Approximate values: calculated results with some random noise added.

Here the top of the highest hop in which the guest moves for V_Zn-mediated Cu_Zn diffusion in zinc(II) sulfide (ZnS) (F4̄3m, zinc-blende, q = -3) (remark: The guest and the vacancy have formal charges of one sign, so they may repel, and be kept together only by the definition) is given by approximate r2SCAN as 0.76 eV.
The approximate r2SCAN prediction for the lowest energy found relative to the nearest pair (charge 0, 4.14 Å apart) of P on Se's site next to Re on W's site in 2H-WSe2 (P63/mmc) is about 0.3 eV.
For Cu(111) in contact with Na₂O(111), the electron barrier at the approximate r2SCAN+rVV10 with HSE06 band edges level of theory is about 2.46 eV.
In the approximate r2SCAN description of Pd in Ag at 450 K, the free energy of segregation to grain boundaries is about -0.03 eV.
Modelling TiRh3 on 3C-SiC(110) (remark: this method failed its lab check) with approximate r2SCAN with HSE06 band edges, one finds that the hole barrier is about 1.45 eV.
What does approximate r2SCAN give for the lowest energy found relative to the nearest pair (charge 0, 5.44 Å apart) of Ag on Cd's site next to Cl on Te's site in zinc-blende CdTe (F-43m)? about 0.2 eV.
What does approximate HSE06 give for the binding energy (positive if they attract) (C_Si(-4) + O_i(-2) → C_Si–O_i(-6)) of Oᵢ-C_Si in beta-silicon nitride (remark: some electrons of C_Si–O_i(-6) may be the host's own; C_Si–O_i(-6) may not be converged; C_Si–O_i can rearrange into a lower defect; C_Si(-4) can rearrange into a lower defect; some electrons of C_Si(-4) may be the host's own; C_Si(-4) may not be converged; the host may rearrange around O_i(-2))? about -1.70 eV.
Approximate HSE06 | Al on Si's site next to Al on Si's site in ZrSiO4 (I41/amd) | binding energy (positive if they attract) (between neutral defects) | 0.9 eV
The table lists the approximate r2SCAN solute-vacancy binding energy (positive if they attract) for V_Ag-mediated Cu_Ag diffusion in elemental silver (Ag) as 0.05 eV.
The table lists the approximate HSE06 binding energy (positive if they attract) (B_Mg(+1) + H_i(+1) → B_Mg–H_i(+2)) for B on Mg's site next to interstitial H in MgO (Fm-3m) as 0.83 eV.
With approximate r2SCAN, the migration barrier (in all three dimensions) for interstitial H (Hᵢ) diffusion in zinc(II) sulfide (ZnS) (F4̄3m, zinc-blende, q = -1) is about 1.01 eV.
Checked the approximate HSE06 binding energy (positive if they attract) (B_Si(-1) + N_O(-1) → B_Si–N_O(-2)) for N_O-B_Si in low quartz (silicon dioxide) and got -1.5 eV.
Note on the 2D heterostructure PtS₂/MoSi₂N₄: electron barrier from the lower sheet into the upper with approximate r2SCAN+rVV10 with HSE06 band edges is about -0.74 eV.
At the approximate HSE06 level, the migration barrier (in all three dimensions) for interstitial Al (Alᵢ) diffusion in calcium fluoride (CaF₂) (Fm3̄m, fluorite-type, q = +3) (remark: 2 of the search's elastic bands or relaxations gave no result, which could hide a lower path) is 2.21 eV.
This section concerns the bromine interstitial defect at the interface formed by GaAs on the (110) face of germanium (1.46×10¹⁴ per cm²) (remark: another sort of site lies lower), whose segregation energy (from the interior of Ge) in approximate HSE06 is about -0.33 eV.
Our approximate r2SCAN with HSE06 band edges estimate of the hole barrier for the interface between Nb₃Ga and Ga₂AsSb(110) (remark: this method failed its lab check) is about -0.26 eV.
Approximate r2SCAN | Hf migration by the interstitial mechanism in Al2O3 (C2/m, θ-phase, charge +4) (remark: The lowest form distorts the whole of the smaller supercell, so paths through it had only the larger one's lighter search; In r2SCAN a form with the displaced host atom further from the guest, or the host further rearranged, lies up to 0.3 eV below the lowest compact form) | upper bound on the migration barrier (within the (1 0 0) plane) | 3.1 eV
For the InAlSb (In fraction 0.1875)/InAlSb (In fraction 0.0625) heterojunction, pseudomorphic on In₀.₀₆₂₅Al₀.₉₃₇₅Sb(001), we find the approximate HSE06 with spin–orbit coupling electron barrier from the first layer into the second to be -0.3 eV.
